Rh (111)/K2NiF4-structured Sr₂TiO₄ (001) interface by ML-r2SCAN+rVV10 with HSE06 band edges -> Schottky barrier Φ_n 1.08 eV
Pb (111)/Ti-ended orthorhombic perovskite-structured CaTiO₃ (010) interface by ML-r2SCAN+rVV10 with HSE06 band edges -> Schottky barrier Φ_n 0.39 eV